Output of a DFT surrogate for real and hypothetical materials

According to ML-r²SCAN+D3, amorphous As21Ge15Si21Se43 (remark: a learned potential made the glass) has a predicted gap without tail states of 1.7 eV.
According to ML-DFT (r2SCAN), amorphous Si21.1Al10.2Y6.4O53N9.4 (remark: a learned potential made the glass) has a predicted gap with tail states of 3.9 eV.
According to ML-r²SCAN+D3, amorphous As2Se3 (remark: a learned potential made the glass) has a predicted gap without tail states of 1.7 eV.
At the ML-DFT (r2SCAN) level, amorphous Si28.5Y5.8O65.7 (remark: a learned potential made the glass) shows a predicted gap with tail states of 4.9 eV.
At the ML-r²SCAN+D3 level, amorphous GaSiTe (atomic ratio Ga:Si:Te = 72:17:11) (remark: a learned potential made the glass) shows a predicted gap without tail states of 1.5 eV.
At the ML-DFT (r2SCAN) level, amorphous Al22.4Si18.3O37.3N21.9 (remark: a learned potential made the glass) shows a predicted gap with tail states of 3.4 eV.
According to ML-DFT (r2SCAN), amorphous Si-Sc-Ti-O (cation ratio Si:Sc:Ti = 87:11:2) (remark: a learned potential made the glass) has a predicted gap with tail states of 4.2 eV.
According to ML-hybrid DFT (HSE06), amorphous GeAsSbSe (atomic ratio Ge:As:Sb:Se = 19:23:7:51) (remark: a learned potential made the glass) has a predicted gap without tail states of 2.1 eV.
According to ML-hybrid DFT (HSE06), amorphous Ta66Si34 oxynitride with 5% N (remark: a learned potential made the glass) has a predicted gap with tail states of 4.3 eV.
According to ML-r²SCAN+D3, amorphous GeAsTe (atomic ratio Ge:As:Te = 31:11:58) (remark: a learned potential made the glass) has a predicted gap without tail states of 0.9 eV.
According to ML-r²SCAN+D3, amorphous As25Ge11Se64 (remark: a learned potential made the glass) has a predicted gap without tail states of 1.8 eV.
According to ML-DFT (r2SCAN), amorphous Si26.1Mg14O47.3N12.6 (remark: a learned potential made the glass) has a predicted gap with tail states of 3.5 eV.
According to ML-DFT (r2SCAN), amorphous Si29.6Y2Ti2O66.3 (remark: a learned potential made the glass) has a predicted gap with tail states of 3.9 eV.
At the ML-r²SCAN+D3 level, amorphous Si18Ga25Te57 (remark: a learned potential made the glass) shows a predicted gap without tail states of 1.4 eV.
At the ML-hybrid DFT (HSE06) level, amorphous GaSiS (atomic ratio Ga:Si:S = 23:21:56) (remark: a learned potential made the glass) shows a predicted gap without tail states of 2.8 eV.
At the ML-hybrid DFT (HSE06) level, amorphous Si20.1La14.6Y4.7O43.6N17 (remark: a learned potential made the glass) shows a predicted gap with tail states of 4.3 eV.
According to ML-DFT (r2SCAN), amorphous Al18.2Si13.5Sr7O61.3 (remark: a learned potential made the glass) has a predicted gap with tail states of 4.3 eV.
According to ML-hybrid DFT (HSE06), amorphous GeAsS (atomic ratio Ge:As:S = 5:12:83) (remark: a learned potential made the glass) has a predicted gap without tail states of 3.0 eV.
At the ML-hybrid DFT (HSE06) level, amorphous Ta21.9La11.8O54.4N11.9 (remark: a learned potential made the glass) shows a predicted gap with tail states of 3.9 eV.
At the ML-hybrid DFT (HSE06) level, amorphous Si55Al36Ti9 oxynitride with 34% N (remark: a learned potential made the glass) shows a predicted gap with tail states of 3.3 eV.
According to ML-hybrid DFT (HSE06), amorphous GaGeAsS (atomic ratio Ga:Ge:As:S = 18:15:28:39) (remark: a learned potential made the glass) has a predicted gap without tail states of 2.2 eV.
According to ML-DFT (r2SCAN), amorphous Al14.4Y12.5Si11O62.2 (remark: a learned potential made the glass) has a predicted gap with tail states of 4.5 eV.
At the ML-hybrid DFT (HSE06) level, amorphous SbSe (atomic ratio Sb:Se = 13:87) (remark: a learned potential made the glass) shows a predicted gap without tail states of 1.8 eV.
At the ML-DFT (r2SCAN) level, amorphous As41Mg35Al24 oxide (remark: a learned potential made the glass) shows a predicted gap with tail states of 3.6 eV.